crystal & space group & system & theory & ΔE_CO* (r2SCAN) [eV] \\
\hline
Sc₂Ti₈Ga₂Cu₂N₅ & Pmmm & (021)-oriented surface & ML-r2SCAN meta-GGA & -2.61 \\